Estimated by a model fitted to DFT

Cmcm CaTi2O4(001) on P63mc AlN(10-10) by estimated r2SCAN+rVV10 (remark: this method failed a lab check: work of separation) → work per unit area to separate the interface into two free surfaces 3.14 J/m^2
P63/mmc Nb2AlC(10-10) on P63/mmc Ti2AlN(10-10) by estimated r2SCAN+rVV10 → work per unit area to separate the interface into two free surfaces 4.5 J/m^2
fcc Th(100) on a monoclinic Al2O3(100) substrate by estimated r2SCAN+rVV10 (remark: this method failed a lab check: work of separation) → work per unit area to separate the interface into two free surfaces 0.68 J/m^2
hexagonal PbI2(0001) on a trigonal Ag2BaS2(0001) substrate by estimated r2SCAN+rVV10 → work per unit area to separate the interface into two free surfaces 0.37 J/m^2